Al5Cu2Sn3F25 [P21/m] by ML-r²SCAN+U shifted to the HSE06 gap -> direct absorption onset at α = 10 μm⁻¹ 5.74 eV
Np2KSbS8 [Cm] by ML-r²SCAN+rVV10 shifted to the HSE06 gap -> direct absorption onset at α = 10 μm⁻¹ 2.36 eV